Estimates, from a fitted model

Columns: ML-estimated band gap [eV]; ML-estimated Young's modulus [GPa]; ML-estimated energy of formation [eV/atom]; ML-estimated Debye temperature [K]
Ca2Co0.3Ni0.7OsO6: 0.40, 150, -2.1, 410
Dy8S15Sb2: 2.03, 84, -1.9, 270
TlH2Zr6S4Cl4N2: 1.82, 83, -1.7, 270
Li2ZnSiS4: 3.96, 57, -1.2, 370
NaOsO2.92S0.08: 0.17, 160, -1.4, 430
Cu2CdGe0.14Sn0.86Se4 (I-42m, No. 121): 0.97, 57, -0.43, 220
AgLu3S7Si: 2.67, 92, -1.6, 270
CuGa0.17As0.83Se2: 1.16, 51, -0.25, 220
GaSb0.21As0.79: 0.95, 103, -0.35, 320
As2Cl3Mn4: 2.19, 47.4, -0.9, 230
Pd0.9Ge0.1O: 0.64, 127, -0.76, 340
CaGe2N2S2: 3.31, 98, -0.79, 380
TbScS3: 2.01, 96, -2.3, 330
H6SnC2Br2: 3.67, 12.5, -0.28, 160
AgAs4GdO12: 3.58, 82, -1.7, 340
Sr0.92Ca0.08LiP3O9: 8.07, 81, -2.8, 470